1. NaTl<sub>3</sub>Cl<sub>8</sub> [P-3m1]: ML-r2SCAN+rVV10 hole mass 3.9 m_e
2. β-Al<sub>0.5</sub>In<sub>0.25</sub>Ga<sub>1.25</sub>O<sub>3</sub>/β-In<sub>0.5</sub>Al<sub>1.5</sub>O<sub>3</sub> interface, coherently strained to (010)-oriented β-Ga<sub>2</sub>O<sub>3</sub>: an ML model of a dielectric-dependent hybrid+SOC (remark: this method failed a lab check) electron barrier from the first layer into the second 0.58 eV
3. Ru(0001) bonded to Ta<sub>2</sub>C(01−11): ML-r2SCAN+rVV10 (remark: this method failed a lab check) work of separation 4.83 J/m²
4. cubic TmMg(111) on top of Heusler Co<sub>2</sub>MnSn(111): ML-r2SCAN+rVV10 (remark: this method failed a lab check) work of separation 4.33 J/m²
5. Ru3Mn on amorphous SiO2: ML-r2SCAN (remark: a learned potential made the glass; this method failed a lab check) effective work function 4.38 eV
6. BAs [F-43m], C atom occupying an As lattice site: ML-HSE06 (remark: further charges may be stable) transition level above valence band (0/-1) 0.05 eV
7. Ba<sub>3</sub>Sr<sub>3</sub>RhSb<sub>2</sub> [I4/mmm]: ML-r2SCAN shear modulus 16.8 GPa
8. ThS2 [P-3m1]: ML-HSE06+D3 estimated band gap 3.36 eV
9. MgS0.8125Te0.1875/Al0.5Ga0.5As0.625Sb0.375 on InP(001): ML-HSE06+SOC (remark: this method failed a lab check) electron barrier from the first layer into the second -0.12 eV
10. Zr [P63/mmc], dilute Sn solute: ML-r2SCAN heat of solution from its element -1.29 eV
11. C<sub>3</sub>H<sub>11</sub>Br<sub>3</sub>InNGe [P2<sub>1</sub>/c]: ML-r2SCAN+rVV10 mean electron effective mass 1.03 electron masses
12. SrMg<sub>4</sub>O<sub>9</sub>(2 1 0) surface [P4/n], from the bulk band edges: ML-r2SCAN+U ionization potential 5.39 eV
13. Rh(111) bonded to Sc<sub>2</sub>O<sub>3</sub>(110): ML-r2SCAN+rVV10 with HSE06 band edges electron barrier 2.66 eV
14. Ni–Y glass (71 at.% Ni and 29 at.% Y): ML-r2SCAN (remark: a learned potential made the glass) density 7.20 g/cm³
15. amorphous Al56Si24Sn20 oxide: ML-r2SCAN+rVV10 (remark: a learned potential made the glass) formation energy -2.78 eV/atom
16. Tl<sub>2</sub>SbClSe<sub>4</sub>(01-18) surface [R-3m]: ML-r2SCAN ionization potential 5.24 eV